Estimates for ideal, clean interfaces

Within ML-predicted r²SCAN+rVV10, PdCoO2(0001) (R-3m) on TiO2(100) (P42/mnm) (remark: this method failed a lab check: work of separation) is found to have a work of separation of 1.73 J/m².
Within ML-predicted r²SCAN+rVV10, Mo2C(101) (Pbcn) on PrH2(111) (Fm-3m) is found to have a work of separation of 2.73 J/m².
Within ML-predicted r²SCAN+rVV10, Cr(100) (Im-3m) on TiH2(101) (I4/mmm) is found to have a work of separation of 2.57 J/m².
Mo2B(001) (I4/mcm) on TaN(100) (Fm-3m) was studied in ML-predicted r²SCAN+rVV10, where its work of separation equals 3.76 J/m².
Within ML-predicted r²SCAN+rVV10, Er(10-10) (P63/mmc) on ScGe2(010) (Cmcm) is found to have a work of separation of 3.17 J/m².
Within ML-predicted r²SCAN+rVV10, TiRu(100) (Pm-3m) on Rb2SnCl6(110) (Fm-3m) (remark: this method failed a lab check: work of separation) is found to have a work of separation of 1.89 J/m².
Cmcm TlI(111) on R-3m RbHoO2(10-11) was studied in ML-predicted r²SCAN+rVV10, where its work of separation equals 0.65 J/m².
Within ML-predicted r²SCAN+rVV10, BaMoO3(100) (Pm-3m) on Mo3Si(110) (Pm-3n) is found to have a work of separation of 3.51 J/m².
Within ML-predicted r²SCAN+rVV10, SmRh(100) (Pm-3m) on Pd4S(001) (P-421c) is found to have a work of separation of 4.04 J/m².
Within ML-predicted r²SCAN+rVV10, MnGa(001) (P4/mmm) on SiSe2(010) (Ibam) (remark: this method failed a lab check: work of separation) is found to have a work of separation of 1.61 J/m².
Within ML-predicted r²SCAN+rVV10, PtSn2(110) (Fm-3m) on Ru2B3(10-10) (P63/mmc) is found to have a work of separation of 2.27 J/m².
HfSi(210) (Pnma) on BaHBr(001) (P4/nmm) was studied in ML-predicted r²SCAN+rVV10 (remark: this method failed a lab check: work of separation), where its work of separation equals 0.43 J/m².